# Approximate values from a learned model (not calculations)

Calculations on Ga1 O3 Y1 (space group No. 185) with ML-DFT (r2SCAN) yield an ε(0) of 12.7.
Calculations on Ba5 Mg3 O1(001) (space group No. 129) with ML-r²SCAN+rVV10 yield a work function of 2.57 eV.
Calculations on the RhTe2–Sb2Te3 monolayer interface with ML-r²SCAN+rVV10 with HSE06 band edges (remark: this method failed a lab check) yield an electron injection barrier of 0.24 eV.
With ML-DFT (r2SCAN), we obtain for Ag2 Ge1 Ra1 S4(103) (space group No. 121) an ionization potential of 4.93 eV.
With ML-HSE06 with spin-orbit coupling, we obtain for Ga4 Sb2 Si1 Te1 (space group No. 121) an estimated bandgap of 0.94 eV.
With ML-r²SCAN+D4, we obtain for Cd1 Hg1 Sc2 Zn2(100) (space group No. 11) a work function of 3.49 eV.
With ML-DD-RSH-CAM, we obtain for H vacancy in Rb3GaH5 (space group P4/mbm) (remark: further charges may be stable) a donor level (1+/0) above E_v of 2.63 eV.
With ML-DFT (r2SCAN), we obtain for K2 Ni1 S4 Sn1 (space group No. 111) a formation energy per atom of -0.91 eV atom⁻¹.
With ML-DFT (r2SCAN), we obtain for Cu3 K1 Se2(0001) (space group No. 164) an ionization potential of 3.18 eV.
With ML-DFT (r2SCAN), we obtain for Al2 Ni2 Pt1 Si1(0001) (space group No. 164) a specific surface energy of 1.36 J/m2.
Calculations on magnesium zirconate (MgZrO3) (space group No. 148) with ML-r²SCAN+rVV10 yield a lattice contribution to the thermal conductivity at 300 K (directional average, single isotope per element, r2SCAN + BTE) of 9.2 W m⁻¹ K⁻¹.
Calculations on Si1 Zn1(011) (space group No. 62) with an ML model of the study of adsorption in HSE06+D4 (starting from r²SCAN+rVV10's structures) yield an energy change on sulfur adsorption using the HSE06 hybrid functional with Grimme's D4 dispersion of -1.02 eV.